ML estimates for real and hypothetical materials (not first-principles results)

We ran ML-r2SCAN+D3 on glassy Ga6Si3As53Te8Se30 (at.%) (remark: a learned potential made the glass) and found that its formation energy is -0.03 eV per atom.

We ran ML-r²SCAN on BaSi3O3 [P63/m, no. 176] and found that its predicted Eg is 0.81 eV.

We ran ML-r²SCAN on a dilute Ba solute in Ta [Im-3m] and found that its dissolution energy from the elemental solute is 5.01 eV.

When a Cd(10-10) contact to MoSSe monolayer (Se side down) is calculated with ML-r2SCAN+rVV10 with HSE06 band edges (remark: this method failed a lab check), the ΦBn is 0.68 eV.